tetragonal Mg5Te4S(110) slab (I-4) by ML-RPBE => RPBE ΔE_ads(*H) 1.59 eV
tetragonal Zn4TeS3(110) slab (P4_2nm) by an ML model of the study of adsorption in HSE06+D4 (starting from r2SCAN's structures) => E_ads(H) from HSE06+D4 1.56 eV
tetragonal CsKTe(001) slab (P4/nmm) by an ML model of the study of adsorption in HSE06 (starting from r2SCAN's structures) => HSE06 adsorption energy of H2O -0.45 eV
tetragonal CoCuAs(001) slab (P4/nmm) by an ML model of the study of adsorption in HSE06+D4 (starting from r2SCAN's structures) => energy of adsorption of OH from the D4-corrected HSE06 hybrid functional 0.40 eV
orthorhombic Lu2Ta8BeOs2C8(100) slab (Pmmn) by ML-RPBE => RPBE ΔE_ads(*H) -0.76 eV
monoclinic Zr2Mn3Ge(310) slab (C2/m) by ML-RPBE => energy of adsorption of CH3 (GGA-RPBE) 0.01 eV
tetragonal ZrTi2Ga4(110) slab (I4/mmm) by ML-RPBE => RPBE ΔE_ads(*N) -1.39 eV
orthorhombic NbMgSi(131) slab (Cmcm) by ML-RPBE => RPBE ΔE_ads(*Cl) -1.90 eV
Tl7InFe24 (R32), (01-12) surface by ML-RPBE => RPBE ΔE_ads(*O) -0.27 eV
rhombohedral Ti3Ga2C2(01-15) slab (R-3m) by ML-RPBE => RPBE ΔE_ads(*H) -0.54 eV
monoclinic Sc5ZrO6(111) slab (C2/m) by ML-BEEF-vdW, on RPBE's structures => E_ads of CO (BEEF-vdW) -2.03 eV
cubic Mo3SnGa(110) slab (Pm-3m) by ML-r2SCAN => energy of hydrogen adsorption with the regularized-restored SCAN (r²SCAN) functional -0.78 eV